Provenance: each value below was estimated by a machine-learned model emulating the named method, and none was calculated or measured. Some random noise has been added.

The ML-r2SCAN value of the segregation energy (best interface site versus semiconductor bulk, negative values favour pile-up) for a single Zr interstitial at the Ge(110) face beneath a layer of Sr5Ge3 (remark: an idealized interface) is -2.1 eV.
The ML-r2SCAN functional places the dopant segregation energy for the Te_Si substitutional defect at the ScNiSi/Si(001) interface (remark: an idealized interface) at -2.1 eV.
Q: What is the ML-r2SCAN interface segregation energy for the O_i defect at the interface between ZrSi2 and Ge(111) (remark: an idealized interface)? A: -1.50 eV.
ML-r2SCAN | the Mo3Ge/Ge(001) heterointerface hosting interstitial Sc (remark: an idealized interface) | interfacial segregation energy (energy at the preferred interface site, taking the semiconductor interior as zero) | -2.8 eV
Our ML-r2SCAN estimate of the segregation energy (final minus initial energy as the dopant leaves the semiconductor interior for the best interface site) for one Mn atom in an interstitial position at the interface of Si(111) with an overlayer of TiGe2 (remark: an idealized interface) is about -2.0 eV.
ML-r2SCAN segregation energy (best interface site versus semiconductor bulk, negative values favour pile-up) for the amorphous La2O3/Ge(001) heterointerface hosting a single W interstitial (remark: an idealized interface; a learned potential made the glass): -3.6 eV.
With exchange and correlation described by ML-r2SCAN, the bulk-to-interface segregation energy for an extra Pd atom between lattice sites at the interface of Tl (hcp) on Ge(001) (remark: an idealized interface) is -1.3 eV.
